Compound & Space group & Theory & Shear modulus G [GPa] \\
\hline
Mo$_2$CuNa$_3$O$_9$ & Aem2, orthorhombic & ML-r²SCAN+U & 21 \\
Al$_2$Sc$_6$C & Fm-3m, cubic & ML-DFT (r2SCAN) & 58 \\